MnPtCoRh (space group P$\bar{3}$1m, trigonal) / ML-r²SCAN / incompressibility 193 GPa
Au2NaS12Sc7 (space group P63/mcm) / ML-r²SCAN+U / predicted VBM–CBM gap 1.4 eV
YLuAlGa$_3$O$_9$ (space group Pnma, orthorhombic) / ML-r²SCAN / G 94 GPa
interface between antimony(0001) and iridium monosilicide (011) / ML-r²SCAN+rVV10 (remark: this method failed a lab check) / ideal work of separation 1.1 J/m^2
Ni3S4 (space group Fd-3m) / ML-HSE / predicted VBM–CBM gap 0.0 eV
Zn0.8125Cd0.1875S0.0625Se0.9375/Si0.40625Ge0.59375 on Si0.25Ge0.75(001) / ML-HSE06 + SOC (remark: this method failed a lab check) / valence band lineup (Zn$_{0.8125}$Cd$_{0.1875}$S$_{0.0625}$Se$_{0.9375}$ measured from Si$_{0.40625}$Ge$_{0.59375}$) -1.1 eV
Hf–C glass (56 at.% Hf and 44 at.% C, density 2.191 g/cm³) / ML-r²SCAN+rVV10 (remark: a learned potential made the glass) / formation energy per atom (E$_{form}$) -0.6 eV atom⁻¹
Ba$_3$Ga$_2$O$_8$ (space group P2/m, monoclinic) / ML-HSE / clamped-ion dielectric permittivity ε(∞) 3.2